A fitted model's guesses for real and hypothetical materials (not simulated directly).

compound  symmetry  method  electron effective mass along the c axis [m₀]
MoONH  P3m1  ML-r²SCAN  1.21
K3NbO4  I-42m  ML-r²SCAN  0.62